# ML estimates for materials that may not exist (not first-principles results)

With ML-r2SCAN on a learned potential's paths, we obtain for Ga vacancy diffusion in Al7 As8 Bi1 Ga8 P8 in #1 (ion charge: 3, path: the easiest) an activation barrier for hopping of 1.59 eV.

With ML-r2SCAN on a learned potential's paths, we obtain for Pd vacancy diffusion in intermetallic Ce2Pd2Pb in #127 (path: the easiest) an activation barrier for hopping of 0.80 eV.

Calculations on Li vacancy diffusion in As1 Li1 O4 Zn1 in #74 (ion charge: 2, path: the easiest) with ML-r2SCAN on a learned potential's paths yield an activation barrier for hopping of 0.52 eV.

With ML-r2SCAN on a learned potential's paths, we obtain for B vacancy diffusion in tantalum boride TaB2 in #191 (path: the easiest) an activation barrier for hopping of 1.44 eV.

Calculations on Tc vacancy diffusion in O28 Si7 Tc1 Y8 in #8 (ion charge: 3, path: the easiest) with ML-r2SCAN+U on a learned potential's paths yield an activation barrier for hopping of 3.17 eV.

Calculations on O vacancy diffusion in Ge3 Li1 O12 Sr3 in #5 (ion charge: -2, path: the easiest) with ML-r2SCAN on a learned potential's paths yield an activation barrier for hopping of 0.77 eV.

Calculations on Mo migration by the vacancy mechanism in ZnCoMo6S8 in P1 (charge: 2, path: the easiest) with ML-HSE06 on a learned potential's paths yield an activation barrier for hopping of 1.87 eV.

With ML-HSE06 on a learned potential's paths, we obtain for migration of the Co interstitial in cobalt manganese sulfide CoMnS2 in #122 (ion charge: 3, path: the easiest) an activation barrier for hopping of 0.60 eV.

Calculations on migration of the Zn interstitial in ordered Cd0.5Zn0.5Se in #160 (ion charge: 2, path: the easiest) with ML-HSE06 on a learned potential's paths yield an activation barrier for hopping of 0.75 eV.

With ML-HSE06 on a learned potential's paths, we obtain for Cd vacancy diffusion in ordered CdS0.75Se0.25 in #215 (ion charge: 2, path: the easiest) an activation barrier for hopping of 0.92 eV.

With ML-HSE06 on a learned potential's paths, we obtain for S migration by the vacancy mechanism in Sc3BS6 in Cmc21 (charge: -2, path: the easiest) an activation barrier for hopping of 1.25 eV.

With ML-r2SCAN on a learned potential's paths, we obtain for B migration by the interstitial mechanism in Nb3Ru5B2 in P4/mbm (path: the easiest) an activation barrier for hopping of 1.39 eV.

Calculations on Zn migration by the interstitial mechanism in ZnTiN2 in I-42d (charge: 2, path: the easiest) with ML-r2SCAN on a learned potential's paths yield an activation barrier for hopping of 0.38 eV.

With ML-r2SCAN on a learned potential's paths, we obtain for Al vacancy diffusion in lutetium niobium aluminum oxide LuNbAlO6 in #8 (ion charge: 3, path: the easiest) an activation barrier for hopping of 1.87 eV.

With ML-HSE06 on a learned potential's paths, we obtain for migration of the Te interstitial in O4 Si1 Te1 in #119 (ion charge: 4, path: the easiest) an activation barrier for hopping of 0.78 eV.

With ML-r2SCAN on a learned potential's paths, we obtain for La vacancy diffusion in F1 La1 O1 in #166 (ion charge: 3, path: the easiest) an activation barrier for hopping of 2.59 eV.

Calculations on migration of the F interstitial in Br1 F1 Sn1 in #19 (ion charge: -1, path: the easiest) with ML-HSE06 on a learned potential's paths yield an activation barrier for hopping of 0.16 eV.

Calculations on Al vacancy diffusion in aluminum nitride AlN in #13 (ion charge: 3, path: the easiest) with ML-HSE06 on a learned potential's paths yield an activation barrier for hopping of 1.83 eV.

Calculations on Be vacancy diffusion in Be6 Ge1 O8 in #111 (ion charge: 3, path: the easiest) with ML-HSE06 on a learned potential's paths yield an activation barrier for hopping of 1.39 eV.

With ML-r2SCAN on a learned potential's paths, we obtain for N vacancy diffusion in Cl1 N4 Ti3 in #221 (path: the easiest) an activation barrier for hopping of 1.31 eV.

With ML-HSE06 on a learned potential's paths, we obtain for migration of the Ag interstitial in Ag2 In2 Se2 Te5 in #2 (ion charge: 1, path: the easiest) an activation barrier for hopping of 0.27 eV.

With ML-r2SCAN+rVV10 on a learned potential's paths, we obtain for migration of the S interstitial in potassium indium sulfide KIn5S6 in #11 (path: the easiest) an activation barrier for hopping of 1.19 eV.

With ML-r2SCAN+U on a learned potential's paths, we obtain for O vacancy diffusion in copper oxide Cu5O4 in #12 (ion charge: -2, path: the easiest) an activation barrier for hopping of 0.86 eV.

Calculations on Pa vacancy diffusion in manganese indium protactinium oxide MnInPaO6 in #149 (ion charge: 2, path: the easiest) with ML-r2SCAN+U on a learned potential's paths yield an activation barrier for hopping of 3.37 eV.

Calculations on B vacancy diffusion in B2 C6 Ca1 in #65 (path: the easiest) with ML-r2SCAN on a learned potential's paths yield an activation barrier for hopping of 1.85 eV.

With ML-r2SCAN+rVV10 on a learned potential's paths, we obtain for migration of the Rb interstitial in F1 Hf1 Rb1 Se2 in #11 (ion charge: 1, path: the easiest) an activation barrier for hopping of 0.31 eV.

With ML-r2SCAN on a learned potential's paths, we obtain for migration of the Sn interstitial in Au2 Co2 Ir1 Ni1 Sn12 in #123 (path: the easiest) an activation barrier for hopping of 0.46 eV.

Calculations on migration of the S interstitial in barium sulfide BaS in #225 (path: the easiest) with ML-HSE06 on a learned potential's paths yield an activation barrier for hopping of 0.41 eV.

Calculations on Ge vacancy diffusion in Ge1 O3 Zr1 in #55 (ion charge: 2, path: the easiest) with ML-r2SCAN on a learned potential's paths yield an activation barrier for hopping of 1.45 eV.

With ML-r2SCAN on a learned potential's paths, we obtain for migration of the Au interstitial in intermetallic ScRhAu in #194 (path: the easiest) an activation barrier for hopping of 0.31 eV.

With ML-r2SCAN on a learned potential's paths, we obtain for Ba migration by the interstitial mechanism in Ba2Si in Fm-3m (charge: 2, path: the easiest) an activation barrier for hopping of 0.38 eV.

With ML-r2SCAN on a learned potential's paths, we obtain for Ba vacancy diffusion in barium aluminum hafnium oxide BaAl2HfO6 in #2 (ion charge: 2, path: the easiest) an activation barrier for hopping of 1.83 eV.